| Compound | Symmetry | System | Functional | Remark | Result |
|---|---|---|---|---|---|
| Mg14NiVO16 | Pmmm | - | ML-r²SCAN+U | - | formation enthalpy -2.9 eV atom⁻¹ |
| La | Im-3m | dilute Ir solute | ML-r²SCAN | - | ΔH_sol (elemental solute reference) -0.9 eV |
| 43HfO2-31BaO-26SiO2 glass (mol%) | - | - | ML-r²SCAN+rVV10 | a learned potential made the glass | ρ 6.1 g/cm³ |
| Nb(110) on PbO(001) (litharge structure) | - | - | ML-r²SCAN+rVV10 with HSE06 band edges | - | n-type barrier height 0.5 eV |
| rubidium lithium zinc hydride RbLi3Zn2H8 | No. 198 | - | ML-HSE06 | - | estimated Eg 5.3 eV |
| ZrO2 (001) [P42/nmc]/CdSe (110) [F-43m] heterostructure | - | - | ML-r²SCAN+rVV10 with HSE06 band edges | - | valence-band offset (film minus the substrate) -2.5 eV |
| AuGa6Sn | P4/mmm | - | ML-r²SCAN | - | estimated Eg 0.0 eV |
| Zr0.43Si0.3La0.27O0.746N0.746 glass | - | - | ML-r²SCAN | a learned potential made the glass | total dielectric constant (electronic + ionic) 22 |
| yttrium chromium carbide YCr4C4 | No. 87 | - | ML-r²SCAN | - | unscreened plasma frequency 2.3 eV |
| Sn0.09375Ge0.90625/Ge0.6875Si0.3125 heterostructure grown on Si(001) | - | - | ML-HSE06 + SOC | this method failed a lab check | conduction-band offset (second layer minus the first layer) 0.0 eV |
| 85.1SiO2-11.5Al2O3-3.4B2O3 glass (mol%) | - | - | ML-r²SCAN+rVV10 | a learned potential made the glass | elastic modulus (E) 69 GPa |
| β-AlGa0.75In0.25O3/β-Al1.25In0.25Ga0.5O3 heterostructure grown on β-Ga2O3(010) | - | - | an ML model of a dielectric-dependent hybrid + SOC | this method failed a lab check | conduction-band offset (second layer minus the first layer) 0.1 eV |
| LaScGa2 intermetallic | No. 123 | - | ML-r²SCAN | - | incompressibility 67 GPa |
| Ca4Cu2N | I41/amd | neutral N vacancy, N-rich | ML-r²SCAN | - | E_f 2.7 eV |
| Cd2Br3F | No. 12 | - | ML-r²SCAN | - | ε∞ 3.4 |
| SrGaTaO5 | C2/c | Co on Ga's site, in the growth that favours it most | ML-r²SCAN with HSE06 band edges | further charges may be stable | defect formation energy at mid-gap 0.6 eV |